Estimated by a model fitted to DFT

Formula	Symmetry	Case	Theory	Result
crystalline InGaZnO4, with Ga and Zn ordered in rows	-	single Ta atom replacing Ga with a single Fe interstitial as its nearest neighbour	ML-estimated HSE06	binding energy associated with Ta_Ga(+2) + Fe_i(+1) → Ta_Ga–Fe_i(+3) -0.68 eV
HfZrO4	Pc	substitutional W on the Hf site with In at a site normally held by Zr as its nearest neighbour, an ordered alloy	ML-estimated HSE06	stabilization energy of the pair in In_Zr(-1) + W_Hf(+2) → In_Zr–W_Hf(+1) 0.51 eV
zinc-blende GaP	-	complex of an extra, interstitial chlorine atom and a manganese atom at an interstitial site	ML-predicted HSE06	complex binding energy with E_F at mid-gap 1.05 eV
diamond-cubic Ge	Fd-3m	nearest-neighbour pair of a vacancy left by a missing Ge atom and I substituting for Ge	surrogate HSE06	association energy for I_Ge(+2) + v_Ge(-1) → I_Ge–v_Ge(+1) 2.88 eV
4H-SiC	-	Mg on Si's site next to interstitial N	surrogate HSE06	binding energy of the complex formed via Mg_Si(-1) + N_i(+1) → Mg_Si–N_i(0) 2.12 eV
monoclinic ZrO2	P21/c	substitutional silver on the zirconium sublattice paired with lithium on the zirconium site	estimated HSE06	binding energy evaluated at the conduction band's bottom -1.26 eV
hexagonal La2O3	-	one Y atom in place of a host La atom with P at a site normally held by O as its nearest neighbour	estimated HSE06	binding energy for P_O(+7) + Y_La(0) → P_O–Y_La(+7) 0.64 eV
α-quartz SiO2	-	B on Si's site next to interstitial Be	estimated HSE06	complex binding energy, B_Si(-1) + Be_i(0) → B_Si–Be_i(-1) 0.41 eV
wurtzite GaN	-	Mn-on-Ga substitution paired with the Zn_Ga substitutional defect at nearest-neighbour distance	surrogate HSE06	charge-conserving binding energy for Mn_Ga(0) + Zn_Ga(-1) → Mn_Ga–Zn_Ga(-1) 0.2 eV
zinc-blende GaAs	-	Zr at a site normally held by Ga paired with one Zn atom in place of a host Ga atom at nearest-neighbour distance	estimated HSE06	energy released by the reaction Zn_Ga(-1) + Zr_Ga(+1) → Zn_Ga–Zr_Ga(0) 0.32 eV
silicon	-	Bi_Si-Cr_i pair	ML-predicted HSE06	binding energy (positive if they attract) (Bi_Si(+1) + Cr_i(+1) → Bi_Si–Cr_i(+2)) -0.31 eV
fluorite CaF2	-	Hf on Ca's site next to interstitial H	ML-HSE06	binding energy (attraction positive) for Hf_Ca(+2) + H_i(+1) → Hf_Ca–H_i(+3) -0.69 eV
wurtzite ZnO	P63mc	In_Zn-Cl_i pair	estimated HSE06	charge-neutral pair binding energy -0.57 eV
c-BN	-	C_i-Co_i complex	ML-HSE06	energy lowering upon pairing, C_i(-2) + Co_i(+1) → C_i–Co_i(-1) 3.73 eV
zinc-blende SiGe	F-43m	interstitial Be atom next to substitutional Al on the Ge site, an ordered alloy	estimated HSE06	binding energy (positive if they attract) (Al_Ge(-1) + Be_i(0) → Al_Ge–Be_i(-1)) 0.23 eV
theta-Al2O3	C2/m	Be_Al substitutional defect as a nearest neighbour of substitutional Fe on the Al site	ML-predicted HSE06	binding energy for all-neutral constituents 0.51 eV
quartz-type GeO2	-	Br on O's site next to Te on O's site	estimated HSE06	association energy for Br_O(+1) + Te_O(+1) → Br_O–Te_O(+2) -0.03 eV
β-Si3N4	P63/m	sodium interstitial beside aluminum substituting for silicon	surrogate HSE06	neutral binding energy 5.38 eV
α-SnO	-	interstitial H atom in the first coordination shell of Ti on the Sn sublattice	estimated HSE06	equilibrium binding energy at the conduction band's bottom 0.13 eV
polar orthorhombic HfO2	-	complex of interstitial K and substitutional Si on the O site at nearest-neighbour separation	surrogate HSE06	defect-pair binding energy for Si_O(+4) + K_i(+1) → Si_O–K_i(+5) -0.23 eV
β-Ga2O3	-	S substituting for O next to Y at a Ga site	surrogate HSE06	binding energy at E_F = the host's own trapped hole's level 0.05 eV
bixbyite Y2O3	-	nearest-neighbor pair of an O interstitial and Zn on the Y site	ML-predicted HSE06	binding energy (positive if they attract) (Zn_Y(+1) + O_i(+1) → Zn_Y–O_i(+2)) 1 eV
rutile SnO2	P42/mnm	K_Sn-Si_Sn complex	ML-HSE06	binding energy (positive if they attract) (Fermi level at mid-gap) 1.2 eV
wurtzite AlN	-	Ge substituting for Al with the As-on-N substitution as its nearest neighbour	ML-predicted HSE06	binding energy of the -1 complex 0.9 eV
zinc-blende GaSb	-	Ga substituting for Sb directly beside interstitial C	ML-HSE06	binding energy (positive if they attract) (Ga_Sb(-2) + C_i(0) → Ga_Sb–C_i(-2)) 0.82 eV
2H-WSe2	P63/mmc	complex of a single Zn atom replacing W and W at an interstitial site at nearest-neighbour separation	surrogate HSE06	binding energy for Zn_W(-1) + W_i(+2) → Zn_W–W_i(+1) 1.91 eV
diamond	-	Mg_C-Zn_C complex	surrogate HSE06	binding energy (positive if they attract) (Mg_C(0) + Zn_C(0) → Mg_C–Zn_C(0)) 6.73 eV
rutile TiO2	-	substitutional As on the O site and an empty Ti lattice site side by side	estimated HSE06	pair binding energy (As_O(+7) + v_Ti(-4) → As_O–v_Ti(+3)) 4.26 eV
bixbyite In2O3	Ia-3	beryllium replacing an indium atom next to a sodium atom at an interstitial site	ML-predicted HSE06	binding energy of the complex formed via Be_In(-1) + Na_i(+1) → Be_In–Na_i(0) 0.95 eV
cuprite (Cu2O)	-	single F interstitial adjacent to one Co atom in an interstitial position	ML-HSE06	binding energy at E_F = mid-gap 0.89 eV